Estimates only: a machine-learned model predicted what each named method would give, and no value below is a calculation or measurement. Some random noise has been added.

With the ML-estimated HSE06 hybrid DFT functional, the incremental interstitial binding energy for diamond-cubic Ge (Fd-3m) containing the Zn_i defect attached to the vacancy-centred Se2V cluster (remark: all defects neutral) works out to about 3.40 eV.
The ML-estimated HSE06 hybrid DFT data give the trap binding energy (last interstitial only, all species neutral, positive if trapped) for one Na atom in an interstitial position held at a complex of one vacancy and two C on adjoining lattice sites in diamond cubic Si (Fd-3m) as 3.9 eV.
ML-estimated HSE06 hybrid DFT | the Bi2Ge2V cluster in diamond cubic elemental silicon (remark: all defects neutral) | total vacancy-dopant binding energy | 4.8 eV
Using ML-estimated HSE06 hybrid DFT, we find that the Eb (neutral defects, positive = bound) for a defect pair of Bi on a lattice site and Mg on a lattice site in α-Ge is 1.7 eV.
Note on a monovacancy with three N and one Al substituted in its first shell in diamond-cubic germanium (Fd$\bar{3}$m, No. 227) (remark: all defects neutral): total binding energy with ML-estimated HSE06 hybrid DFT is about 5.26 eV.
Our ML-estimated HSE06 hybrid DFT estimate of the interstitial detachment energy (cost of moving the added interstitial far from the cluster, all species neutral) for interstitial C held at a vacancy with four B on neighbouring lattice sites in diamond-cubic germanium (Fd$\bar{3}$m) is 4.0 eV.
In the ML-estimated HSE06 hybrid DFT description of the vacancy-centred GaIn2V cluster in diamond cubic Si, the total association energy (energy released when the vacancy and all dopants come together, all species neutral) is about 5.1 eV.
The short answer is that the ML-estimated HSE06 hybrid DFT binding energy (positive if they attract) (between neutral defects) for the complex formed by a substitutional Se dopant and H at an interstitial site in germanium is 1.5 eV.
In ML-estimated HSE06 hybrid DFT, the trap binding energy (last interstitial only, all species neutral, positive if trapped) associated with a dopant-vacancy complex of composition ZnV in diamond cubic Si (Fd-3m) after capturing the Ni interstitial is 2.78 eV.
What does ML-estimated HSE06 hybrid DFT give for the incremental binding energy (separate cluster and interstitial minus the combined complex, all neutral) of an extra Co atom between lattice sites attached to the S3V cluster in Ge? 2.20 eV.
The short answer is that the ML-estimated HSE06 hybrid DFT stepwise interstitial binding energy for Ag at an interstitial site trapped by the dopant-decorated vacancy P4V in germanium (Ge) (remark: all defects neutral) is about 3.58 eV.
We consider a pair made of silicon-site iron and palladium in an interstitial position (Fe_Si–Pd_i) in zinc-blende Si0.5Ge0.5 (F-43m, cubic, an ordered alloy), for which the ML-estimated HSE06 hybrid DFT binding energy of the complex (positive = bound) for neutral defects is about 1.7 eV.
Modelling the Pt-Hf pair (Pt_i–Hf_Ge) in zinc-blende Si0.5Ge0.5 (compositionally ordered alloy) with ML-estimated HSE06 hybrid DFT, one finds that the binding energy (positive if they attract) (between neutral defects) is 3.0 eV.
